Calculated results with some random noise added

compound & system & functional & remark & defect-pair binding energy for Sc_Hf(-1) + Sr_Hf(0) → Sc_Hf–Sr_Hf(-1) [eV] \\
\hline
monoclinic HfO2 & nearest-neighbour pair of one Sr atom in place of a host Hf atom and Sc on the Hf sublattice & approximate HSE06 & the host may rearrange around Sc_Hf–Sr_Hf(-1); the host may rearrange around Sr_Hf(0) & 0.77 \\